Estimates, from a fitted model

# ML-estimated E_g [electron volts]; ML-estimated melting point [K]
Mo3Rh2Pb3O15 1.98 1272
BaGa2NiO5 2.76 1832
Ag5SbO5 1.66 1016
CuBa2InS4 (F-43m) 2.23 1433
LiZrTl3Se4 1.47 994
Nd2ScAgO5 3.66 1934
TiTe4Cl6 1.34 545
Nd2NaTaO6 4.46 2202
Ho0.2Tb0.8In3S6 1.26 1338
Ba2As1.16Bi0.84Se5 1.23 1170
NaZn2BI2O3 5.23 1054
CdSb2 0.58 723
DyP4HO12 7.76 1041
ZnHgS4O4N4 3.21 543
Li2Sn3GeS8 2.01 948
TaAg(IO4)2 3.25 962
Rb2NaDyGeCl10 4.56 719
ZnGa1.84Sb0.16TeSe3 2.08 1245
Hg2H9C6N12Cl 3.52 466
Hf0.92Ti0.08TaN3 1.65 2366
Zn1.6Cu0.4Te3O8 2.80 1051
Na2Sn0.5Ge1.5Hg3S8 2.61 878
AlAg5Se4 1.27 1136
Tl2S3 1.67 663